Estimates from a network trained on simulations for possibly hypothetical materials (not calculations)

[ML-DFT (r2SCAN)] K4BaSi3O9 [C2, #5]: CBM effective mass = 0.49 mₑ
[ML-hybrid DFT (HSE06)] melt-quenched amorphous magnesium silicon lanthanum oxynitride (Si/(Mg+Si+La) = 0.4, La/(Mg+Si+La) = 0.05, N/(N+O) = 0.1) (remark: a learned potential made the glass): predicted band gap (tail states included) = 4.56 eV
[ML-r2SCAN+rVV10] Tl6BrF5 [C2/m, #12]: effective mass (holes) = 0.81 mₑ
[ML-DFT (r2SCAN)] Zn2MoO3(PO4) [Cm, #8] (remark: without LO-TO splitting): highest optical phonon frequency at Γ = 1078 cm^-1
[ML-DFT (r2SCAN)] Ba2Zn(BO3)2 [C2/m, #12], neutral missing O atom, O-rich: E_form = 5.89 eV
[ML-hybrid DFT (HSE06)] SrMgSiO4 [P21/c]: predicted E_gap = 6.08 eV
[ML-r2SCAN, from the Fermi surface] Na12Ga2CuSn6 [P21/m]: ⟨ω_p⟩ = 1.92 eV
[ML-DFT (r2SCAN)] Y4PdGe2Si3 [R-3m, #166], neutral missing Y atom, Y-rich: E_form = 3.89 eV
[ML-DFT (r2SCAN)] ZrPdAl [Amm2, #38]: enthalpy of formation = -0.76 eV/atom
[ML-DFT (r2SCAN)] LaC2/Si(100) interface: interfacial energy γ = 0.17 J m-2
[ML-r2SCAN+D3] melt-quenched amorphous Ga0.04Ge0.14Si0.55Te0.27 (remark: a learned potential made the glass): formation energy per atom = -0.07 eV/atom
[ML-DFT (r2SCAN)] ScRh3Au2 [P-3m1, #164]: enthalpy of formation = -0.41 eV/atom
[ML-hybrid DFT (HSE06)] Ba2Nb6O15(SeO3)2(1 0 -1) surface [C2/m, #12], from the bulk band edges: IP = 7.93 eV
[ML-r2SCAN+rVV10 with HSE06 band edges] La3Cu3Bi4 [I-43d, #220], Zr atom occupying a La lattice site, in the growth that favours it most (remark: further charges may be stable): E_form (E_F at midgap) = 1.06 eV
[ML-HSE06 + spin-orbit coupling] In0.9375Ga0.0625As0.9375Sb0.0625/AlAs1−xSbx (x = 0.625) heterojunction, (001) orientation, at the in-plane lattice constant of In0.75Al0.25As (remark: this method failed a lab check): valence band offset (In0.9375Ga0.0625As0.9375Sb0.0625 relative to AlAs0.375Sb0.625) = 0.11 eV
[ML-r2SCAN with HSE06 band edges] Ni3Ge/AlGaAs2(110) interface (remark: this method failed a lab check): n-type barrier height = 0.81 eV
[ML-r2SCAN+rVV10] Cs2WO4 [C2/m, #12]: bulk elastic modulus = 27.3 GPa
[ML-DFT (r2SCAN)] melt-quenched amorphous W0.62Ti0.21Nb0.17O2.71 (remark: a learned potential made the glass): DC dielectric constant = 14.3
[an ML model of a dielectric-dependent hybrid + spin-orbit coupling] β-Al0.25In0.25Ga1.5O3/β-(AlxGa1−x)2O3 (x = 0.625) heterojunction, (001) orientation, at the in-plane lattice constant of β-Ga2O3 (remark: this method failed a lab check): conduction band offset (β-Al1.25Ga0.75O3 relative to β-Al0.25In0.25Ga1.5O3) = 1.08 eV
[ML-DFT (r2SCAN)] Ba3SrO3 [P-1, #2]: Drude plasma energy ħΩ_p = 1.24 eV
[ML-r2SCAN+rVV10 with HSE06 band edges] bcc Cs(111)/cubic Cu3NbS4(100) (remark: this method failed a lab check): n-type barrier height = 0.39 eV
[ML-DFT (PBEsol)] TaBeB [P6_3/mmc, #194]: intrinsic resistivity at 300 K = 9.3 μΩ-cm
[ML-DFT (r2SCAN)] Cu5Zr12N18(20-21) surface [P-62m, #189]: r2SCAN-calculated adsorption energy E_ads for OOH = 2.58 eV
[ML-r2SCAN+U] MgCrO4 [Cmcm, #63], at 300 K: isotopically pure lattice thermal conductivity = 9.7 W/mK